ML-r2SCAN gives Nb2Co2NiIrGa2 in P-4m2 a crystallographic density D<sub>x</sub> of 10.5 g/cm^3.
ML-r2SCAN predicts that Ba<sub>3</sub>Ga<sub>10</sub>Ge<sub>5</sub>Pt<sub>9</sub> in P2/m, #10 has a V/N of 19.9 Å³ per atom.
ML-r2SCAN+rVV10 shifted to the HSE06 gap gives Si<sub>32</sub>H<sub>16</sub>Cl<sub>2</sub>N<sub>8</sub>Sn in P-1, #2 a direct optical absorption onset E<sub>onset</sub> at 1 μm⁻¹ of 1.98 eV.
ML-r2SCAN+U shifted to the HSE06 gap gives ordered Ba<sub>0.25</sub>Sr<sub>0.75</sub>CaWF<sub>7</sub> in P-1, #2 an Abbe number of 59.4.
ML-r2SCAN gives Sc<sub>2</sub>Co<sub>3</sub> in Immm, #71 a product of resistivity and mean free path of 16.9 ×10⁻¹⁶ Ω m².
ML-r2SCAN gives CuScO in P-1 an interband part of Im ε(ω) at a photon energy of 0.5 eV of 17.3.
ML-r2SCAN+rVV10 predicts that B<sub>6</sub>H<sub>6</sub>N<sub>4</sub>O<sub>3</sub>Pb in P2<sub>1</sub>/c, #14 has a crystallographic density D<sub>x</sub> of 3.25 g/cm^3.
ML-r2SCAN gives SrIn<sub>2</sub>GeSn in Pmmm, #47 a g(E<sub>F</sub>) of 0.357 per eV per atom.
ML-r2SCAN+rVV10 gives LaBiTiO<sub>6</sub> in P312, #149 an elastic anisotropy (universal index) of 0.83.
ML-r2SCAN with HSE06 band edges predicts that CuSe2 on SiGe(001) (remark: this method failed a lab check) has a barrier height Φ<sub>Bp</sub> of 0.52 eV.
ML-r2SCAN+rVV10 predicts that AgNiTe<sub>3</sub> in R-3m, #166 has a v<sub>F</sub>,rms of 5.37 ×10⁵ m/s.
ML-r2SCAN predicts that Ti<sub>2</sub>NiGa<sub>3</sub> in Fddd, #70 has a reflectance at a wavelength of 550 nm of 47.7 %.
ML-r2SCAN gives MgZrMnSn in Cm, #8 a DOS-weighted average phonon frequency ω<sub>av</sub> of 161 cm^-1.
ML-r2SCAN+U gives La<sub>2</sub>MoO<sub>5</sub> in Pnma, #62 an energy by which FM order is favored over the best competing order of -10 meV per magnetic atom.
ML-r2SCAN gives Ca<sub>5</sub>Ga<sub>2</sub>In<sub>5</sub> in Pbcm, #57 a bandwidth of hyperbolic dispersion of 0.000 eV.
ML-r2SCAN predicts that Sr<sub>2</sub>ZrZn<sub>4</sub>As<sub>3</sub> in P-4m2, #115 has a N(E<sub>F</sub>) of 0.329 per eV per atom.